# Machine-learning estimates for possibly hypothetical materials

EuAlInP2 [Cmce]
functional: ML-GW (G0W0@r2SCAN)
predicted band gap Eg: 0.60 eV

Zn2SnO4(100) [spinel (110)] on CuFeO2(01-12)
functional: ML-r2SCAN+rVV10 with HSE06 band edges
band offset VBM(Zn2SnO4) − VBM(CuFeO2): -1.57 eV

amorphous Hf43B25Si21Ta11 oxide
functional: ML-r2SCAN with HSE06's shift
remark: a learned potential made the glass; this method failed a lab check
predicted optical band gap (Tauc): 5.37 eV

FrSeO2F [P2/m]
functional: ML-r2SCAN+rVV10
me*: 1.52 m0